ML estimates (not first-principles results)

Compound, Functional, Remark, Work of separation (WoS) [J m⁻²]
litharge-type SnO (001)/Au (111) interface, ML-r²SCAN+rVV10, this method failed a lab check, 1.11
α-MoB-type WB (112)/Pt (111) interface, ML-r²SCAN+rVV10, this method failed a lab check, 4.37
rutile-type SnO2 (100)/CuAu (101) interface, ML-r²SCAN+rVV10, this method failed a lab check, 1.05
ruthenium diboride-type RuB2 (210)/Ga (010) interface, ML-r²SCAN+rVV10, this method failed a lab check, 2.52
γ-LiAlO2-type LiAlO2 (100)/In (101) interface, ML-r²SCAN+rVV10, this method failed a lab check, 0.36
lithium niobate-type LiTaO3 (11−20)/La (111) interface, ML-r²SCAN+rVV10, this method failed a lab check, 1.95
olivine-type Mg2SiO4 (100)/Ti (0001) interface, ML-r²SCAN+rVV10, this method failed a lab check, 1.60
orthorhombic perovskite-type NaTaO3 (001)/W (110) interface, ML-r²SCAN+rVV10, this method failed a lab check, 1.89
Pb(001) on Ti2N(110) (anti-rutile structure), ML-r²SCAN+rVV10, this method failed a lab check, 2.22
rock salt-type TiN (001)/TiAl (101) interface, ML-r²SCAN+rVV10, this method failed a lab check, 2.20
ζ-Fe2N-type V2C (110)/Al (001) interface, ML-r²SCAN+rVV10, this method failed a lab check, 3.71
berlinite-type AlPO4 (10−12)/Ta (110) interface, ML-r²SCAN+rVV10, this method failed a lab check, 1.47
Bi(0001) on MoO3(100) (molybdite structure), ML-r²SCAN+rVV10, this method failed a lab check, 0.42
TiSi2 (010) (C54 type)/Nb (110) interface, ML-r²SCAN+rVV10, this method failed a lab check, 4.09
scheelite-type CaWO4 (001)/Ag (001) interface, ML-r²SCAN+rVV10, this method failed a lab check, 0.47
rock salt-type HfC (001)/Cd (0001) interface, ML-r²SCAN+rVV10, this method failed a lab check, 1.33
ζ-Fe2N-type Mo2C (110)/NiAl (110) interface, ML-r²SCAN+rVV10, this method failed a lab check, 3.49
V(110) on Al-ended V2AlC(0001) (211 MAX structure), ML-r²SCAN+rVV10, this method failed a lab check, 4.42
Mg-terminated cubic perovskite-type KMgF3 (001)/Au (111) interface, ML-r²SCAN+rVV10, this method failed a lab check, 0.48
andalusite-type Al2SiO5 (101)/TiN (001) interface, ML-r²SCAN+rVV10, this method failed a lab check, 0.90
CuAl2-type Ta2Si (112)/Sn (100) interface, ML-r²SCAN+rVV10, this method failed a lab check, 2.42
fluorite-type BaF2 (110)/Nb (110) interface, ML-r²SCAN+rVV10, this method failed a lab check, 0.62
CuZn(110) on Al-ended Ti2AlN(0001) (211 MAX structure), ML-r²SCAN+rVV10, this method failed a lab check, 2.78
Pb(001) on Ca-ended CaSnO3(010) (orthorhombic perovskite structure), ML-r²SCAN+rVV10, this method failed a lab check, 0.49
SiC (10−10) (4H type)/Cu3Au (111) interface, ML-r²SCAN+rVV10, this method failed a lab check, 2.73
Ru(0001) on Ga-ended Ti2GaC(0001) (211 MAX structure), ML-r²SCAN+rVV10, this method failed a lab check, 4.38
Mn5Si3-type Ti5Si3 (10−10)/Al (111) interface, ML-r²SCAN+rVV10, this method failed a lab check, 2.74
rock salt-type TaC (110)/Ag (001) interface, ML-r²SCAN+rVV10, this method failed a lab check, 2.54
Zr-terminated 211 MAX-type Zr2SnC (0001)/Cu (001) interface, ML-r²SCAN+rVV10, this method failed a lab check, 3.94
Zr-terminated orthorhombic perovskite-type SrZrO3 (010)/Re (0001) interface, ML-r²SCAN+rVV10, this method failed a lab check, 1.59
ilmenite-type MgTiO3 (0001)/Ga (010) interface, ML-r²SCAN+rVV10, this method failed a lab check, 0.64
Au(001) on BaF2(110) (fluorite structure), ML-r²SCAN+rVV10, this method failed a lab check, 0.40